Q: What does ML-r2SCAN with HSE06's shift give for amorphous B0.85Ti0.15O0.771N0.536 (remark: a learned potential made the glass; this method failed a lab check)?
A: The predicted Tauc gap is 3.7 eV.